Surrogate-model predictions

According to ML-estimated r2SCAN+rVV10, NbN(10$\bar{1}$0) (P$\bar{6}$m2)/Ga(100) (Cmce) has a work of separation of 1.18 J m-2. At the ML-estimated r2SCAN+rVV10 level, I4/mmm NbPd3(001) on P4/nmm Ta2Se(001) shows a work of separation of 1.39 J m-2. At the ML-estimated r2SCAN+rVV10 level, the Na(110)–ReB$_{2}$(11$\bar{2}$0) interface (remark: this method has passed no lab check, and failed one on pairs that react) shows a work of separation of 1.83 J m-2. According to ML-estimated r2SCAN+rVV10, Fm-3m NiSi2(111) on P21/c As2S3(010) (remark: this method failed a lab check: work of separation) has a work of separation of 0.53 J m-2. According to ML-estimated r2SCAN+rVV10, the Sr(111)–MgO(110) interface (remark: this method failed a lab check: a work of adhesion's change between two substrates) has a work of separation of 1.48 J m-2. According to ML-estimated r2SCAN+rVV10, Hf$_{2}$Si(101) (I4/mcm)/CuAl(10$\bar{1}$) (C2/m) has a work of separation of 3.44 J m-2. According to ML-estimated r2SCAN+rVV10, Fm-3m Rh2P(110) on P21/c SrNb2O6(010) (remark: this method failed a lab check: work of separation) has a work of separation of 1.05 J m-2. At the ML-estimated r2SCAN+rVV10 level, P63/mmc Cd(0001) on P63/mmc Ti2GaC(0001) shows a work of separation of 3.27 J m-2. At the ML-estimated r2SCAN+rVV10 level, I4/mcm Ta2Ni(110) on Fm-3m HfC(100) shows a work of separation of 3.62 J m-2. According to ML-estimated r2SCAN+rVV10, the Na(110)–Ti$_{5}$Si$_{3}$(10$\bar{1}$0) interface (remark: this method has passed no lab check, and failed one on pairs that react) has a work of separation of 1.25 J m-2. At the ML-estimated r2SCAN+rVV10 level, Mo$_{2}$B(101) (I4/mcm)/TaO$_{2}$(110) (P4$_{2}$/mnm) shows a work of separation of 2.48 J m-2. At the ML-estimated r2SCAN+rVV10 level, ZnF$_{2}$(100) (P4$_{2}$/mnm)/InF$_{3}$(01$\bar{1}$2) (R$\bar{3}$c) shows a work of separation of 0.95 J m-2. At the ML-estimated r2SCAN+rVV10 level, Pt$_{3}$Te$_{4}$(0001) (R$\bar{3}$m)/RbHoSe$_{2}$(11$\bar{2}$0) (R$\bar{3}$m) (remark: this method failed a lab check: work of separation) shows a work of separation of 0.46 J m-2. At the ML-estimated r2SCAN+rVV10 level, Rh(100) (Fm$\bar{3}$m)/SrCl$_{2}$(111) (Fm$\bar{3}$m) (remark: this method failed a lab check: work of separation) shows a work of separation of 0.74 J m-2. At the ML-estimated r2SCAN+rVV10 level, VIr$_{3}$(111) (Pm$\bar{3}$m)/TiSb$_{2}$(101) (I4/mcm) shows a work of separation of 3.09 J m-2. According to ML-estimated r2SCAN+rVV10, InGaP$_{2}$(100) (P$\bar{4}$m2) [zincblende (110)]/K$_{2}$Te(111) (Fm$\bar{3}$m) has a work of separation of 0.24 J m-2. According to ML-estimated r2SCAN+rVV10, Na(100) (Im$\bar{3}$m)/Lu$_{2}$Si$_{2}$O$_{7}$(010) (C2/m) (remark: this method failed a lab check: work of separation) has a work of separation of 0.94 J m-2. At the ML-estimated r2SCAN+rVV10 level, Ni$_{3}$Ge(110) (Pm$\bar{3}$m)/VN(100) (Fm$\bar{3}$m) shows a work of separation of 2.98 J m-2. According to ML-estimated r2SCAN+rVV10, Ga$_{2}$O$_{3}$(100) (C2/m)/AlNbO$_{4}$(001) (C2/m) has a work of separation of 0.82 J m-2. At the ML-estimated r2SCAN+rVV10 level, Ti$_{2}$AlC(0001) (P6$_{3}$/mmc)/AlAs(111)A (F$\bar{4}$3m) (remark: this method failed a lab check: work of separation) shows a work of separation of 2.8 J m-2. According to ML-estimated r2SCAN+rVV10, CrSb(10$\bar{1}$0) (P6$_{3}$/mmc)/CdGeAs$_{2}$(110) (I$\bar{4}$2d) (remark: this method failed a lab check: work of separation) has a work of separation of 1.32 J m-2. According to ML-estimated r2SCAN+rVV10, ZnSb$_{2}$O$_{6}$(101) (P4$_{2}$/mnm)/LiAlGe(110) (F$\bar{4}$3m) has a work of separation of 2.16 J m-2. At the ML-estimated r2SCAN+rVV10 level, Cu$_{3}$Au(100) (Pm$\bar{3}$m)/IrSi(101) (Pnma) shows a work of separation of 3.48 J m-2. According to ML-estimated r2SCAN+rVV10, Ca(111) (Fm$\bar{3}$m)/LiGa(111) (Fd$\bar{3}$m) has a work of separation of 1.06 J m-2.